# Estimates from a network trained on simulations for possibly hypothetical materials

Calculations on the Ba$_{0.5}$Sr$_{0.5}$TiO$_3$/SrZr$_{0.75}$Hf$_{0.25}$O$_3$ interface, coherently strained to (001)-oriented KTaO$_3$ with an ML model of a dielectric-dependent hybrid with spin–orbit coupling (remark: this method failed a lab check) yield a valence band offset E$_v$(Ba$_{0.5}$Sr$_{0.5}$TiO$_3$) − E$_v$(SrZr$_{0.75}$Hf$_{0.25}$O$_3$) of 0.8 eV.